orthorhombic Fr2 Se2 Si1 Te2 Zn1 in Fmm2, at T = 300 K by ML-r²SCAN+rVV10 → isotopically pure lattice thermal conductivity 0.58 W/(m K)
MgSe₁₋ₓTeₓ (x = 0.375)/In₀.₂₅Al₀.₇₅As₀.₇₅Sb₀.₂₅ heterojunction grown on GaSb(001) by ML-HSE06 + SOC (remark: this method failed a lab check) → hole barrier from the first layer into the second -1.21 eV
CdTe(110) [F4̄3m]/SrMoO₄(001) [I4₁/a] interface by ML-r²SCAN+rVV10 with HSE06 band edges → valence offset (film less substrate) 3.05 eV
In2GaAlN4 in R3m, (11-20) surface by ML-r²SCAN+rVV10 → surface energy 1.64 J/m²